# Estimates from a network trained on simulations for real and hypothetical materials

Crystal	Symmetry	System	Functional	Surface energy [J/m2]
monoclinic zirconium niobium nitride ZrNb5N4	C2/m	(11-2) surface	ML-r²SCAN	1.93
orthorhombic gallium oxide chloride	P212121	(100) surface	ML-r2SCAN+rVV10	0.60